This document contains no calculations or measurements, only machine-learned estimates of what each named method would give. Some random noise has been added.

According to ML-estimated HSE06, the E_b for neutral pair from neutral constituents (> 0 is attractive) for the (Auᵢ–Na_B) defect complex in h-BN equals 3.7 eV.
Here the pair binding energy (neutral pair from neutral constituents, > 0 is attractive) for an interstitial S atom neighboring an interstitial Nb atom (Sᵢ–Nbᵢ) in Cu₂O (Pn3̄m, cubic) is given by ML-estimated HSE06 as 3.37 eV.
Estimated association energy for neutral pair from neutral constituents (energy cost of separating the pair) for S on As's site next to interstitial S in cubic BAs (F-43m) (ML-estimated HSE06): 2.5 eV.
Based on ML-estimated HSE06, the association energy (isolated defects minus complex) for neutral pair from neutral constituents for a pair made of the N vacancy and interstitial Mn in h-BN (P6_3/mmc) is estimated at 3.8 eV.
With exchange and correlation described by ML-estimated HSE06, the E_bind (positive if bound) for neutral pair from neutral constituents for the (B_i + Ni_i) complex in rock-salt magnesium monoxide is 3.5 eV.
Within the ML-estimated HSE06 approximation, the pair binding energy (neutral charge states, negative if unbound) for the copper adatom in the first coordination shell of a single cadmium atom replacing W in 1L-WSe2 takes the value 2.2 eV.
Checked the ML-estimated HSE06 pair binding energy (> 0 is attractive) for neutral defects for a Nb-on-Hf substitution neighboring a missing Si atom in hafnon (HfO4Si) and got about 4.46 eV.
If you need the complex binding energy (neutral pair from neutral constituents, positive means attraction) for a defect pair of a rhenium-for-nitrogen substitution and a copper-for-nitrogen substitution (ReN–CuN) in sinoite (disilicon dinitride oxide), ML-estimated HSE06 gives about 1.4 eV.
